Estimated by a model fitted to DFT

We ran surrogate r²SCAN on interstitial Pd diffusion in cubic calcium fluoride (#225) (fluorite-type, charge state +2) and found that its migration barrier is 2.08 eV.
When interstitial F diffusion in cubic silicon carbide (#216) (3C, charge state +1) is calculated with ML-estimated r²SCAN, the migration barrier is 2.34 eV.
We ran surrogate HSE06 on interstitial W diffusion in hexagonal gallium(III) nitride (#186) (wurtzite, charge state +1) and found that its migration barrier is 1.25 eV.
When interstitial W diffusion in tetragonal germanium oxide (#136) (rutile, charge state 0) is calculated with estimated r²SCAN, the migration barrier is 1.68 eV.
When interstitial Hf diffusion in cubic gallium(III) arsenide (#216) (zinc-blende, charge state 0) is calculated with ML-predicted r²SCAN, the migration barrier is 1.66 eV.
When interstitial W diffusion in cubic zinc telluride (#216) (zinc-blende, charge state +1) is calculated with estimated r²SCAN, the migration barrier is 1.1 eV.
When Re migration by the vacancy mechanism in ZnS (F-43m) (zinc-blende, on Zn's site, paired with a vacancy of Zn, charge 0) is calculated with surrogate r²SCAN, the migration barrier is 1.89 eV.
We ran estimated r²SCAN on Sb migration by the interstitial mechanism in Ge (Fd-3m) (diamond-cubic, charge +3) and found that its migration barrier is 1.42 eV.
We ran estimated r²SCAN on In migration by the vacancy mechanism in CoSi2 (Fm-3m) (fluorite-type, on Si's site, paired with a vacancy of Si) and found that its migration barrier is 2.46 eV.